# Output of a DFT surrogate for possibly hypothetical materials

Calculations on ordered Li$_3$Ta$_{0.5}$Nb$_{0.5}$Te$_4$ (P$\bar{4}$m2, #115) with ML-r2SCAN+rVV10 and r2SCAN yield a hole polaron mass of 1.1 m_e.

Calculations on GeK$_6$Sb$_4$Se$_{16}$Th$_2$ (P4$_2$/m, #84) with ML-r2SCAN+rVV10 and r2SCAN yield a hole polaron mass of 1.9 m_e.